Rough figures, taken from calculations and perturbed at random

{"compound": "monoclinic HfO2", "system": "nearest-neighbor pair of N replacing an O atom and Ca in place of one Hf atom", "method": "approximate HSE06", "binding energy (positive if they attract) (Fermi level at mid-gap) [eV]": -0.97}